1. K2 O3 Ti1 (space group Cmcm), cobalt dopant on a titanium site (Co_Ti), defect formation energy minimized over growth conditions: ML-r2SCAN with HSE06 band edges (remark: further charges may be stable) formation energy with Fermi level in mid gap 0.67 eV
2. Cd3 S1 Se2 (space group Cc), arsenic dopant on a selenium site (As_Se): an ML model of the study of a defect (r2SCAN+rVV10, against HSE06's band edges, with one trapped carrier's self-interaction removed) (remark: further charges may be stable) defect's formation energy in mid-gap, under the growth that favours it 1.02 eV
3. B1 Ge1 Li1 O4 (space group I-4), vanadium dopant on a lithium site, defect formation energy minimized over growth conditions: ML-r2SCAN with HSE06 band edges (remark: further charges may be stable) formation energy with Fermi level in mid gap 1.79 eV
4. Ag2 Al2 S1 Se3 (space group C2), phosphorus dopant on a sulfur site (P_S): an ML model of the study of a defect (r2SCAN, against HSE06's band edges) (remark: further charges may be stable) defect's formation energy in mid-gap, under the growth that favours it 0.95 eV
5. Ca1 Mg4 Te5 (space group P6_3/mmc), tellurium-site vacancy (V_Te), defect formation energy minimized over growth conditions: ML-r2SCAN+rVV10 with HSE06 band edges (remark: further charges may be stable) formation energy with Fermi level in mid gap 0.77 eV
6. Ag3VTe4 (space group P-43m), interstitial H: an ML model of the study of a defect (r2SCAN, against HSE06's band edges) (remark: further charges may be stable) defect's formation energy in mid-gap, under the growth that favours it 1.50 eV
7. ordered GeSe0.25S0.75 (space group P-1), carbon dopant on a sulfur site (C_S), defect formation energy minimized over growth conditions: ML-r2SCAN+rVV10 with HSE06 band edges (remark: further charges may be stable) formation energy with Fermi level in mid gap 2.65 eV
8. MgCd2Zn2S5 (space group I-4m2), Cd vacancy, in the growth that favours it most: ML-r2SCAN with HSE06 band edges (remark: further charges may be stable) formation energy with Fermi level in mid gap 1.78 eV
9. F3 N3 S3 (space group R-3), oxygen dopant on a sulfur site (O_S): an ML model of the study of a defect (r2SCAN+rVV10, against HSE06's band edges) (remark: further charges may be stable) defect's formation energy in mid-gap, under the growth that favours it 1.30 eV
10. Se5 Th2 (space group Pbcn), nickel dopant on a selenium site (Ni_Se), defect formation energy minimized over growth conditions: ML-r2SCAN with HSE06 band edges (remark: further charges may be stable) formation energy with Fermi level in mid gap 1.56 eV
11. O6 V2 Zn1 (space group C2/m), gallium dopant on a zinc site (Ga_Zn), defect formation energy minimized over growth conditions: ML-r2SCAN with HSE06 band edges (remark: further charges may be stable) formation energy with Fermi level in mid gap -0.30 eV
12. SrNb2O4 (space group Pmmn), Sr on Nb's site, in the growth that favours it most: ML-r2SCAN with HSE06 band edges (remark: further charges may be stable) formation energy with Fermi level in mid gap 3.60 eV
13. Bi3 In2 Sc1 Te9 (space group R3m), tellurium-site vacancy (V_Te), defect formation energy minimized over growth conditions: ML-r2SCAN+rVV10 with HSE06 band edges (remark: further charges may be stable) formation energy with Fermi level in mid gap 1.18 eV
14. As2 Bi4 S3 (space group P-3m1), germanium interstitial defect (Ge_i): an ML model of the study of a defect (r2SCAN+rVV10, against HSE06's band edges) (remark: further charges may be stable) defect's formation energy in mid-gap, under the growth that favours it -0.22 eV
15. Ga2 O6 Sr3 (space group P1), fluorine dopant on an oxygen site (F_O), defect formation energy minimized over growth conditions: ML-r2SCAN with HSE06 band edges (remark: further charges may be stable) formation energy with Fermi level in mid gap 0.04 eV
16. Bi2 Se4 Sr1 (space group R-3m), potassium dopant on a strontium site (K_Sr): an ML model of the study of a defect (r2SCAN, against HSE06's band edges) (remark: further charges may be stable) defect's formation energy in mid-gap, under the growth that favours it 0.16 eV
17. Ag2 Ga2 S3 Se1 (space group C2), polonium dopant on a selenium site (Po_Se), defect formation energy minimized over growth conditions: ML-r2SCAN with HSE06 band edges (remark: further charges may be stable) formation energy with Fermi level in mid gap 1.13 eV
18. B (space group R-3m), beryllium substitutional (Be_B), defect formation energy minimized over growth conditions: ML-r2SCAN with HSE06 band edges (remark: further charges may be stable) formation energy with Fermi level in mid gap 1.02 eV
19. Ga4 O1 Si2 Te1 (space group P6_3mc), silicon-site vacancy (V_Si), defect formation energy minimized over growth conditions: ML-r2SCAN+rVV10 with HSE06 band edges (remark: further charges may be stable) formation energy with Fermi level in mid gap 1.67 eV
20. Ba1 Te2 (space group I4/mcm), phosphorus dopant on a tellurium site (P_Te), defect formation energy minimized over growth conditions: ML-r2SCAN+rVV10 with HSE06 band edges (remark: further charges may be stable) formation energy with Fermi level in mid gap 1.60 eV
21. Bi1 O4 V1 (space group Pbcn), silicon dopant on a vanadium site (Si_V), defect formation energy minimized over growth conditions: ML-r2SCAN with HSE06 band edges (remark: further charges may be stable) formation energy with Fermi level in mid gap 0.46 eV
22. Ca4 O6 Zr1 (space group R-3c), carbon dopant on a zirconium site (C_Zr), defect formation energy minimized over growth conditions: ML-r2SCAN with HSE06 band edges (remark: further charges may be stable) formation energy with Fermi level in mid gap 2.15 eV
23. Ga1 N1 (space group P6_3mc), carbon dopant on a nitrogen site (C_N), defect formation energy minimized over growth conditions: ML-r2SCAN with HSE06 band edges (remark: further charges may be stable) formation energy with Fermi level in mid gap 1.94 eV
24. InSiTe3 (space group P-31m), F on Te's site, in the growth that favours it most: ML-r2SCAN+rVV10 with HSE06 band edges (remark: further charges may be stable) formation energy with Fermi level in mid gap 0.90 eV